Approximate values: calculated results with some random noise added.

Result for Pb incorporated on Ge or Si sites at the boundary between the Si0.5Ge0.5 layer and the underlying Si(111) (areal density 0.65 × 10¹⁴ cm⁻²) (remark: the alloy is an ordered stand-in), approximate r2SCAN meta-GGA level, segregation energy (from the interior of Si0.5Ge0.5): about -0.13 eV.
The approximate r2SCAN meta-GGA result for the segregation energy per defect of a Σ3(112) tungsten grain boundary containing an open-site vacancy is -3.9 eV.
Approximate r2SCAN meta-GGA puts the transition level above valence band (0/-1) for nitrogen replacing oxygen in bixbyite scandium(III) oxide at 2.0 eV.
Our approximate r2SCAN+rVV10 with HSE06 band edges estimate of the conduction offset (film less substrate) for BaCu4S3(011)/RbLuS2(10-14) is -1.87 eV.
With approximate r2SCAN meta-GGA, the energy relative to the main interface site (in place of Ge, in the first atomic layer of Ge) for Ga in place of Ge or Si at the interface of Si0.5Ge0.5 on Ge(001) (1.55×10¹⁴ per cm²) (remark: the alloy is an ordered stand-in) is about 0.0 eV.
Approximate HSE06 hybrid DFT | N on O's site next to Ta on Sn's site in rutile SnO2 (P42/mnm) | binding energy (positive if they attract) (between neutral defects) | 1.16 eV
